| formula | symmetry | functional | result |
|---|---|---|---|
| mercury selenide (HgSe) | P6₄22 | ML-r²SCAN and r²SCAN+rVV10 | electronic permittivity 10.2 |
| O₁₂Sb₂W₃ | R32 | ML-HSE06 hybrid DFT | electronic permittivity 3.57 |
| F₁₁In₂Zr | Ibam | ML-r2SCAN meta-GGA | electronic permittivity by r2SCAN 2.55 |
| Cd₂SSe | I-42d | ML-HSE06 hybrid DFT | electronic permittivity 5.63 |
| Hf₂O₆Ti | P-1 | ML-HSE06 hybrid DFT | electronic permittivity 4.51 |
| AlGd₂O₆Sc | P2₁/c | ML-r2SCAN meta-GGA | electronic permittivity 4.31 |
| CuNSZr | R-3m | ML-HSE06 hybrid DFT | electronic permittivity 8.7 |
| copper chromium disulfide (CuCrS₂) | P6₃mc | ML-HSE06, on the structure from r²SCAN+rVV10 | electronic permittivity 9.7 |
| CsRbMg2F6 | P4/nmm | ML-HSE06 hybrid DFT | electronic permittivity 2.14 |
| InPTe₃Zn₃ | R3m | ML-r2SCAN meta-GGA | electronic permittivity by r2SCAN 8.6 |
| zinc orthovanadate (Zn₃V₂O₈) | C2 | ML-r2SCAN meta-GGA | electronic permittivity 4.10 |
| defect chalcopyrite zinc indium telluride | - | ML-HSE06 hybrid DFT | electronic permittivity 8.3 |
| B₃Ba₄C₉O₁₅V₉Zn₂ | R3 | ML-HSE06 hybrid DFT | electronic permittivity 6.25 |
| C₁₅H₁₇NO | P2₁ | ML-r2SCAN meta-GGA | electronic permittivity 2.77 |
| As₄Ga₂MgSi | I-42m | ML-HSEsol | electronic permittivity 9.7 |
| BaBiKO₆Te | R3 | ML-r2SCAN meta-GGA | electronic permittivity by r2SCAN 4.80 |